Surrogate-model predictions

Calculations on Sn on the Hf sublattice with Mo at a site normally held by Hf as its nearest neighbour in monoclinic HfO2 with ML-HSE06 yield a binding energy (positive if they attract) (Mo_Hf(-1) + Sn_Hf(-2) → Mo_Hf–Sn_Hf(-3)) of -0.33 eV.